Estimated by a model fitted to DFT

crystal & symmetry & system & theory & result \\
\hline
β-SiC & - & Cl on C's site next to a vacancy of Si & ML-estimated HSE06 & charge-conserving binding energy for Cl_C(+2) + v_Si(-1) → Cl_C–v_Si(+1) 4.91 eV \\
beta-Si3N4 & - & Mg on Si's site next to N on Si's site & surrogate HSE06 & fixed-charge binding energy (q = +2) 1.88 eV \\
germanium & - & Sb on Ge's site next to Ti on Ge's site & estimated HSE06 & Fermi-level-dependent binding energy at mid-gap 0.13 eV \\
alpha-Al2O3 & R-3c & one Ti atom in place of a host Al atom with interstitial Na as its nearest neighbour & ML-predicted HSE06 & binding energy (attraction positive) for Ti_Al(0) + Na_i(+1) → Ti_Al–Na_i(+1) 0.14 eV \\
zinc-blende GaAs & F-43m & single H interstitial directly beside an extra O atom between lattice sites & ML-HSE06 & equilibrium binding energy at the valence band's top 0.46 eV \\
wurtzite ZnO & P63mc & iron at a zinc site paired with tin replacing a zinc atom & ML-predicted HSE06 & binding energy for Fe_Zn(0) + Sn_Zn(+2) → Fe_Zn–Sn_Zn(+2) 0.16 eV \\
monoclinic HfO2 & - & Al_Hf-Lu_Hf pair & ML-predicted HSE06 & energy lowering upon pairing, Al_Hf(0) + Lu_Hf(0) → Al_Hf–Lu_Hf(0) 1.52 eV \\
wurtzite GaN & - & nearest-neighbor pair of a P_Ga substitution and C at a Ga site & ML-estimated HSE06 & charge-conserving binding energy for C_Ga(+1) + P_Ga(0) → C_Ga–P_Ga(+1) 1.58 eV \\